ML-RPBE gives the (0001) surface of Li₃ZnGa₆ [#166] a ΔE_OH* (RPBE) of -0.7 eV. ML-r²SCAN+D3 gives a-Sc₁₄As₁₂S₇₄ (remark: a learned potential made the glass) a predicted energy gap excluding band tails of 1.9 eV. an ML model of a dielectric-dependent hybrid + spin-orbit coupling predicts that BiSc0.5In0.5O3/Ca0.5Pb0.5Hf0.75Ti0.25O3 on BiScO3(001) (remark: this method failed a lab check) has a band offset VBM(BiSc₀.₅In₀.₅O₃) − VBM(Ca₀.₅Pb₀.₅Hf₀.₇₅Ti₀.₂₅O₃) of -0.3 eV. ML-RPBE predicts that the (0 1 0) surface of Mn₂Ga₆P [#18] has an Ead of O using RPBE of -0.2 eV. ML-DFT (r2SCAN) predicts that the (101̄0) surface of Si₂O(AlO₃)₂ [#150] has a surface energy of 1.5 J/m^2. ML-DFT (r2SCAN) gives the (303̄1) surface of Ti₂ZrB₆ [#191] a work function of 4.1 eV. ML-r²SCAN+rVV10 predicts that the YGe₃ (001)/CaTe (100) interface (remark: this method failed a lab check) has a separation work of 0.6 J/m^2. ML-r²SCAN+rVV10 predicts that Sn at infinite dilution in Ca [#166] has an enthalpy of dissolution of the solute from its elemental form of -1.4 eV. ML-r²SCAN+rVV10 with HSE06 band edges gives InGaO₃ (0001) covered by Cu₂CdSiSe₄ (010) a band offset VBM(Cu₂CdSiSe₄) − VBM(InGaO₃) of 2.6 eV. ML-DD-r²SCANH with spin-orbit coupling gives CsSc₁₃Hf₆S₃₂ [#10] a predicted bandgap of 2.8 eV. ML-r²SCAN+rVV10 gives Zr₂ON₂ [#12] a heat of formation of -2.4 eV per atom. ML-r²SCAN+rVV10 gives a film of Sr (001) on LaInO₃ (100) (remark: this method failed a lab check) an ideal work of separation (W_sep) of 1.8 J/m^2.